Estimated by a model fitted to DFT

The 1NN complex of the Nb-on-Zr substitution with a single Cl atom replacing O in baddeleyite (ZrO2) was studied in ML-predicted HSE06, where its complex binding energy for total charge -2 equals 0.53 eV.
Ni at an interstitial site immediately neighbouring one Y atom in place of a host Al atom in wurtzite AlN (P63mc) was studied in ML-estimated HSE06, where its pair binding energy (Y_Al(0) + Ni_i(0) → Y_Al–Ni_i(0)) equals 0.28 eV.
Within surrogate r2SCAN, mobile interstitial Fe in the +2 charge state in θ-Al2O3 is found to have a hopping barrier for long-range diffusion of 0.52 eV.
Within surrogate HSE06, the Cl_O-La_Mg complex in rock-salt MgO is found to have a neutral-state association energy of -0.07 eV.
F on the O sublattice and one Cu atom in an interstitial position on neighbouring sites in polar orthorhombic HfO2 was studied in ML-predicted HSE06, where its fixed-charge binding energy for F_O(+1) + Cu_i(+1) → F_O–Cu_i(+2) equals -0.06 eV.
Within surrogate HSE06, C on O's site next to interstitial H in zincite (ZnO) (remark: shallow levels aren't counted) is found to have a transition level above valence band (+5/+3) of 0.02 eV.
Within ML-HSE06, carbon at an oxygen site paired with molybdenum replacing a gallium atom in β-Ga2O3 (remark: shallow levels aren't counted) is found to have a location of ε(+4/+3) above the valence band edge of 1.63 eV.
The nearest-neighbour pair of Ba occupying one Si site and substitutional C on the O site in hafnon (HfSiO4) was studied in ML-predicted HSE06, where its pair binding energy (Ba_Si(-1) + C_O(+3) → Ba_Si–C_O(+2)) equals 6.02 eV.
Substitutional K on the Ga sublattice paired with substitutional Nb on the Ga sublattice in zinc-blende GaSb was studied in ML-estimated HSE06, where its binding energy, neutral complex from neutral partners equals 0.14 eV.
Within surrogate HSE06, C on B's site next to Nb on B's site in h-BN is found to have an energy lowering upon pairing, C_B(0) + Nb_B(0) → C_B–Nb_B(0) of 0.83 eV.
Within estimated HSE06, one Al atom in place of a host Ga atom next to Ni substituting for Ga in zinc-blende GaAs (remark: shallow levels aren't counted) is found to have a (0/-1) level measured from the valence band maximum of 0.17 eV.
A nearest-neighbor pair of Si substituting for Zr and Cu at a Zr site in Hf0.5Zr0.5O2 in hafnia's polar orthorhombic form, with Hf and Zr in alternate (001) planes was studied in surrogate HSE06 (remark: shallow levels aren't counted), where its thermodynamic charge transition level (-3/-5) from the valence band equals 5.51 eV.
Interstitial vanadium diffusion in diamond-cubic Ge (Fd-3m) (net charge 0) was studied in ML-DFT-r2SCAN, where its migration barrier equals 1.08 eV.
A complex of substitutional F on the C sublattice and Mg substituting for C in 4H-SiC was studied in estimated HSE06, where its binding energy (positive if they attract) (F_C(+1) + Mg_C(-2) → F_C–Mg_C(-1)) equals 2.45 eV.
Within ML-estimated HSE06, the +1 state of F on interstitial sites in TiO2 (anatase) is found to have an activation energy for migration of 1.93 eV.
A pair made of an interstitial vanadium atom and B at a substitutional site in Si was studied in ML-predicted HSE06, where its binding energy for neutral defects (positive = bound) equals 1.54 eV.
Interstitial Ga, q = -1 in InP (F-43m) (zinc-blende) was studied in ML-r2SCAN, where its long-range migration barrier equals 1.03 eV.
Sulfur migration by the interstitial mechanism in Cu2O (Pn-3m) (cuprite, charge 0) was studied in ML-predicted r2SCAN, where its migration barrier equals 0.5 eV.
Within surrogate HSE06, titanium replacing a beryllium atom beside lithium substituting for beryllium in wurtzite BeO is found to have a binding energy in the neutral charge state of 5.41 eV.
Interstitially diffusing Br, q = -1 in YOF (rhombohedral) was studied in ML-predicted HSE06, where its migration energy equals 1.11 eV.
Within surrogate HSE06, Mg(Zn) diffusing via V(Zn) with charge -2 in ZnTe (zinc-blende) is found to have a migration barrier of 1.28 eV.
Within surrogate HSE06, interstitial potassium beside molybdenum replacing a strontium atom in antiferrodistortive SrTiO3 is found to have a stabilization energy of the pair in Mo_Sr(+2) + K_i(+1) → Mo_Sr–K_i(+3) of 0.13 eV.
Within ML-estimated r2SCAN, interstitially diffusing K in the +1 charge state in rutile SnO2 is found to have a migration barrier of 0.34 eV.
Cd migration by the vacancy mechanism in La2O3 (P-3m1) (hexagonal, on La's site, paired with a vacancy of La, charge -4) was studied in surrogate HSE06, where its migration barrier equals 1.42 eV.